ML estimates (not first-principles results).

## monoclinic nickel niobate (space group C2/m, no. 12)
ML-HSE06, on the structure from r2SCAN+U results
optical permittivity ε$_{opt}$: 4.8

## monoclinic Na$_2$Er$_2$B$_2$TeO$_{10}$ (space group P2$_1$/c, no. 14)
ML-DFT-r2SCAN results
optical permittivity ε$_{opt}$: 3.2

## orthorhombic Bi$_4$O$_4$Se$_3$ (space group Amm2, no. 38)
ML-DFT-r2SCAN results
high-frequency dielectric constant ε$_∞$ (r2SCAN): 11

## Sr2Ta2O7 (space group Fd-3m)
ML-DFT-HSE06 results
optical permittivity ε$_{opt}$: 4.2

## rhombohedral calcium zirconium oxide (space group R$\bar{3}$c, no. 167)
ML-PBE0 results
optical permittivity ε$_{opt}$: 3.9

## Zn3O2(SO4) (space group P21/m)
ML-r2SCAN and r2SCAN+rVV10 results
optical permittivity ε$_{opt}$: 3.2

## triclinic CaBeZnN$_2$ (space group P$\bar{1}$, no. 2)
ML-DFT-r2SCAN results
high-frequency dielectric constant ε$_∞$ (r2SCAN): 5.5

## tetragonal CdIn$_6$Ga$_{14}$O$_{23}$ (space group P4$_2$mc, no. 105)
ML-DFT-HSE06 results
optical permittivity ε$_{opt}$: 4.4

## tetragonal CaZrV$_2$O$_8$ (space group I$\bar{4}$m2, no. 119)
ML-DFT-r2SCAN results
high-frequency dielectric constant ε$_∞$ (r2SCAN): 4.5

## tetragonal Ba$_8$Sr$_8$Ti$_{15}$SiO$_{48}$ (space group I4mm, no. 107)
ML-DFT-r2SCAN results
high-frequency dielectric constant ε$_∞$ (r2SCAN): 5.2

## orthorhombic KH$_2$SbO$_4$ (space group Pna2$_1$, no. 33)
ML-DFT-HSE06 results
optical permittivity ε$_{opt}$: 2.6

## Ba8CdTe5Ru3Se15 (space group Cmc21)
ML-DFT-r2SCAN results
optical permittivity ε$_{opt}$: 9

## KNa2O3 (space group Fmmm)
ML-DFT-HSE06 results
optical permittivity ε$_{opt}$: 2.4

## Pb3SI3Br (space group P21/m)
ML-DFT-HSE06 results
optical permittivity ε$_{opt}$: 6.3

## orthorhombic Ba$_2$La$_2$O$_5$ (space group Pna2$_1$, no. 33)
ML-r2SCAN and HSE06 results
optical permittivity ε$_{opt}$: 3.8

## orthorhombic La$_3$Y$_3$Sn$_2$S$_{12}$ (space group Cmc2$_1$, no. 36)
ML-r2SCAN and HSE06 results
optical permittivity ε$_{opt}$: 6.7